Neither calculated nor measured, every value below is a machine-learned model's estimate of what the named method would find. Some random noise has been added.

Next is Ag in an interstitial position next to Al in an interstitial position in anatase TiO$_2$ (I4$_1$/amd, no. 141), where ML-predicted HSE puts the binding energy (neutral pair from neutral constituents, energy cost of separating the pair) at 0.5 eV.
The ML-predicted HSE prediction for the total binding energy (energy released on assembling the neutral cluster from isolated neutral defects) of a complex of one vacancy and one Bi and two Mg on adjoining lattice sites in Si is 5.6 eV.
Going by ML-predicted r²SCAN, the interface segregation energy (lowest-energy interface site minus semiconductor bulk site) for the Al_i defect at an interface site in the Er3Si5 (AlB2 type with ordered vacancies)/silicon(110) stack (remark: an idealized interface) should be about -2.5 eV.
Using ML-predicted r²SCAN, we find that the interface segregation energy (lowest-energy interface site minus semiconductor bulk site) for B on the Ge sublattice placed at the Er5Si3 (Mn5Si3 type)-on-germanium(100) interface (remark: an idealized interface) is -0.6 eV.
